Machine-learned estimates follow: all values approximate what the named method would give, and none is a calculation or measurement. Some random noise has been added.

The estimated hybrid DFT (HSE06) prediction for the full dissociation energy (cost of separating the cluster into a vacancy and individual dopants, all neutral) of a dopant-vacancy complex of composition MgTe3V in Si is 10.19 eV.
Based on estimated r²SCAN+rVV10, the relaxed film-substrate work of separation for an overlayer of Rh (111) on β-gallia-structured Ga2O3 (010) with 3.6e14 N atoms per square centimetre at the buried interface (remark: this method failed a lab check: a work of adhesion's change between two substrates) is estimated at 1.37 J m⁻².
If you need the pairing energy (neutral defects, isolated defects minus complex) for a vacancy on the Zn sublattice complexed with a Fe-on-Zn substitution (VZn–FeZn) in zinc-blende SZn, estimated hybrid DFT (HSE06) gives 3.56 eV.
When a defect pair of substitutional W on the Sn site and the Li interstitial (W_Sn–Li_i) in α-stannous oxide is treated with estimated hybrid DFT (HSE06), the E_bind (neutral defects, energy released on pairing) is 0.88 eV.
Result for Ga on the Si sublattice at the junction of Co and Si (100) (remark: an idealized interface), estimated DFT (r2SCAN) level, segregation energy (best interface site versus semiconductor bulk, negative values favour pile-up): -1.29 eV.
Using estimated DFT (r2SCAN), we find that the relaxed work of separation for the Cu (111)-on-YF3 (010) interface carrying 7.2 C atoms per square nanometre (remark: not checked against measurements) is 0.0 J m⁻².
Next is W (110) on baddeleyite-structured HfO2 (-111) with Cl at an areal density of 4.6 nm^-2 between them (remark: not checked against measurements), where estimated DFT (r2SCAN) puts the interfacial work of separation (both surfaces relaxed, impurity retained by the one that binds it more strongly) at 0.1 J m⁻².
Going by estimated DFT (r2SCAN), the work of separation (relaxed separated slabs minus the joined interface, per unit area, with the impurity on its preferred side) for Ag (111) on Mo5Si3 (101) with 11.5 atoms of Cl per square nanometre trapped beneath the film (remark: not checked against measurements) should be about 0.6 J m⁻².
Our estimated hybrid DFT (HSE06) estimate of the binding energy (positive if they attract) (between neutral defects) for Sb on Si's site next to interstitial Ag in diamond cubic Si (Fd-3m) is about 0.0 eV.
